About these data: all values are estimated by a machine-learned model of the named method and are neither calculated nor measured. Some random noise has been added.

For Cu(111) in contact with MoO2(010) (tugarinovite structure) across an interface containing 2.5 atoms/nm² of Cr (remark: this method has passed no lab check, and failed one on pairs that react), the interfacial work of separation at the ML-predicted r2SCAN+rVV10 level of theory is 1.2 J/m2.
Evaluating the film-substrate work of separation (including relaxation, with the impurity remaining on the surface where it is more stable) for CuAu(101) on Li3PO4(110) (lithiophosphate structure) with 13.0 atoms of S per square nanometre where the two meet (remark: not checked against measurements) with ML-predicted r2SCAN gives 0.0 J/m².
According to ML-predicted r2SCAN+rVV10, the impurity-modified work of separation for Ga(010) deposited over a sheet density of 1.2e15 F atoms per cm² on orthorhombic perovskite-type CaTiO3(001) (remark: this method failed a lab check: a work of adhesion's change between two substrates) equals 1.5 J/m2.
ML-predicted r2SCAN | a layer of RuAl(110) on a substrate of NbB(111) (CrB structure) with 8.1e14 Ti atoms per square centimetre sandwiched between them (remark: not checked against measurements) | work of separation (relaxed, with the impurity staying on whichever surface gives the lower energy) | 3.6 J/m²
The ML-predicted r2SCAN prediction for the relaxed separation energy per unit area of ZnO(10-10) (wurtzite structure) coated with Cu(001), with 7.0 atoms/nm² of Cl at the boundary (remark: not checked against measurements) is 0.17 J/m2.
